Lu2RhCo4Si2 (space group C2/m), (11-1) surface plane / ML-DFT-r2SCAN / work function 3.61 eV
PmAg4Cd (space group F-43m), (331) surface plane / ML-DFT-r2SCAN / work function 3.90 eV
Hf2Ni (space group Pnma), (001) surface plane / ML-DFT-r2SCAN / work function 3.59 eV
SnAl (space group P2_13), (201) surface plane / ML-DFT-r2SCAN / work function 4.26 eV
Ta2AlC (space group P6_3/mmc), (10-11) surface plane / ML-DFT-r2SCAN / work function 4.25 eV
ZrCuGaGe (space group P4/nmm), (001) surface plane / ML-DFT-r2SCAN / work function 4.44 eV
Li15Al2N2 (space group P3m1), (11-20) surface plane / ML-DFT-r2SCAN / work function 2.96 eV
Ti3Ag2Ge3 (space group P2_1/c), (110) surface plane / ML-DFT-r2SCAN / work function 4.35 eV